Estimates, from a fitted model

compound | ML-estimated heat conductivity [W/(m K)]
Rb2MnI4: 0.70
MgCd2Br6: 1.06
Bi2TeI4: 0.463
FeP3: 17.7
TlCeS2: 1.17
hexagonal Cd5As3O12Br (P63/m): 1.94
KScMo2S6.4O1.6: 1.72
ZnGeSbP: 6.1